Surrogate-model predictions

formula & functional & remark & result \\
\hline
Sm2O2Te (101) (I4/mmm)/InN (10-10) (P6_3mc) stack & ML-estimated r²SCAN+rVV10 & - & work of separation per unit area 1.3 J m-2 \\
Cr3Si (100) (Pm-3n)/TiO2 (100) (P4_2/mnm) stack & ML-estimated r²SCAN+rVV10 & this method failed a lab check: work of separation & work of separation per unit area 2 J m-2 \\
Zr (10-10) (P6_3/mmc)/LiPd (0001) (P-6m2) stack & ML-estimated r²SCAN+rVV10 & - & work of separation per unit area 3.9 J m-2 \\
Mo2N (100) (I4_1/amd)/MgS (100) (Fm-3m) stack & ML-estimated r²SCAN+rVV10 & this method failed a lab check: work of separation & work of separation per unit area 1 J m-2 \\
ZrSi2 (010) (Cmcm)/TcP3 (100) (Pnma) stack & ML-estimated r²SCAN+rVV10 & this method failed a lab check: work of separation & work of separation per unit area 2.9 J m-2 \\
Mo(110) on NbSi2(0001) (C40 structure) & ML-estimated r²SCAN+rVV10 & this method has passed no lab check, and failed one on pairs that react & interface separation energy 4.7 J m-2 \\
WC (10-11) (P-6m2)/BiOCl (001) (P4/nmm) stack & ML-estimated r²SCAN+rVV10 & this method failed a lab check: work of separation & work of separation per unit area 0.9 J m-2 \\
CoAl (100) (Pm-3m)/Pd (111) (Fm-3m) stack & ML-estimated r²SCAN+rVV10 & - & work of separation per unit area 4.8 J m-2 \\
HfTe3 (001) (P2_1/m)/PtCoO2 (11-20) (R-3m) stack & ML-estimated r²SCAN+rVV10 & - & work of separation per unit area 1.1 J m-2 \\
NbGe2 (0001) (P6_222)/PaN (100) (Fm-3m) stack & ML-estimated r²SCAN+rVV10 & - & work of separation per unit area 2.5 J m-2 \\
Pt (111) (Fm-3m)/Cs2SnCl6 (110) (Fm-3m) stack & ML-estimated r²SCAN+rVV10 & this method failed a lab check: work of separation & work of separation per unit area 0.5 J m-2 \\
ScPt (110) (Pm-3m)/ZnGa2O4 (110) (Fd-3m) stack & ML-estimated r²SCAN+rVV10 & this method failed a lab check: work of separation & work of separation per unit area 3 J m-2 \\